F-43m BAs(100) on Fm-3m BaTe(100) / ML-r2SCAN+rVV10 (remark: this method failed a lab check) / separation work 0.78 J/m^2
VCa$_{2}$S$_{4}$ in C2/m, no. 12 / ML-HSE06 hybrid DFT / clamped-ion dielectric permittivity ε(∞) 6.24
FeMo$_{3}$In$_{4}$(0001) in R-3m, no. 166 / ML-r2SCAN meta-GGA / electron work function 4.28 eV
molybdenum-iron-boron metallic glass (70 at.% Mo, 14 at.% Fe and 16 at.% B) / ML-r2SCAN meta-GGA (remark: a learned potential made the glass) / mass density 9.22 g/cm³
NpLaO$_{2}$Cl$_{2}$(001) in P4mm, no. 99, from the bulk band edges / ML-HSE06 hybrid DFT / E$_{vac}$ − E$_{VBM}$ 5.86 eV
InAs$_{0.25}$P$_{0.75}$/GaP heterostructure on InP(001) / ML-HSE06 with spin–orbit coupling (remark: this method failed a lab check) / barrier height for electrons going from InAs$_{0.25}$P$_{0.75}$ to GaP 0.14 eV
NbThSi$_{3}$ in P6$_{3}$/mmc, no. 194 / ML-r2SCAN meta-GGA / intrinsic resistivity at 300 K 38.1 μΩ cm
Cd2Ge3Br7Cl9 in P-421m, (100) surface / ML-r2SCAN+rVV10 / surface energy 0.12 J/m^2
a-Hf$_{11.8}$Zr$_{10.8}$Nb$_{9.2}$O$_{68.2}$ / ML-r2SCAN+rVV10 (remark: a learned potential made the glass) / E 122 GPa
Y3Be2B4 in P-3m1, (10-12) surface / ML-r2SCAN meta-GGA / electron work function 3.07 eV
Pt-terminated PtCoO$_{2}$(0001)–NiAl(110) interface / ML-r2SCAN+rVV10 (remark: this method failed a lab check) / ideal work of separation (W$_{sep}$) 5.45 J/m^2
GaSe in P6$_{3}$/mmc, no. 194, substitutional antimony on the selenium site / ML-DD-RSH-CAM (remark: further charges may be stable) / (0/-1) CTL above the VBM 0.47 eV
Sn in I41/amd, dilute W solute / ML-r2SCAN meta-GGA / heat of solution ΔH$_{sol}$ from the pure element 3.08 eV
UNdO$_{4}$ in I4$_{1}$/amd, no. 141, oxygen self-interstitial / ML-r2SCAN with HSE06 band edges (remark: further charges may be stable; 4f levels left out) / (+1/0) CTL above the VBM 0.45 eV
ZnAuRhGa in F-43m, no. 216 / ML-r2SCAN meta-GGA / formation energy per atom -0.34 eV/atom
Al$_{0.125}$Ga$_{0.875}$As/InP heterostructure on GaAs(001) / ML-HSE06 with spin–orbit coupling (remark: this method failed a lab check) / barrier height for electrons going from Al$_{0.125}$Ga$_{0.875}$As to InP -0.23 eV
HfO$_{2}$(110) [Fm-3m] deposited on Rb$_{2}$Se(110) [Fm-3m] / ML-r2SCAN+rVV10 (remark: this method failed a lab check) / separation work 0.92 J/m^2
Ti$_{7}$Zr$_{5}$O$_{24}$ in Pc, no. 7 / ML-r2SCAN+rVV10 / formation energy per atom -3.55 eV/atom
SrHf0.75Ti0.25O3/NaTa0.5Sb0.5O3 on PbTiO3(001) / an ML model of a dielectric-dependent hybrid with spin–orbit coupling (remark: this method failed a lab check) / barrier height for electrons going from SrHf$_{0.75}$Ti$_{0.25}$O$_{3}$ to NaTa$_{0.5}$Sb$_{0.5}$O$_{3}$ -0.20 eV
GaAgS$_{2}$(110) in I-42d, no. 122, from the bulk band edges / ML-HSE06 hybrid DFT / E$_{vac}$ − E$_{VBM}$ 6.52 eV
amorphous Si41Sc32Y27 oxide / ML-r2SCAN meta-GGA (remark: a learned potential made the glass) / static k value 11.9
H$_{21}$C$_{12}$NClO$_{3}$ in P-1, no. 2 / ML-HSE06 hybrid DFT / predicted bandgap 4.05 eV
β-Al$_{1.5}$Ga$_{0.5}$O$_{3}$/β-Al$_{0.5}$In$_{0.5}$GaO$_{3}$ heterostructure on β-Ga$_{2}$O$_{3}$(010) / an ML model of a dielectric-dependent hybrid with spin–orbit coupling (remark: this method failed a lab check) / barrier height for electrons going from β-Al$_{1.5}$Ga$_{0.5}$O$_{3}$ to β-Al$_{0.5}$In$_{0.5}$GaO$_{3}$ -1.58 eV
V$_{2}$ThGe$_{2}$(001) in I4/mmm, no. 139 / ML-r2SCAN meta-GGA / surface energy 1.72 J/m^2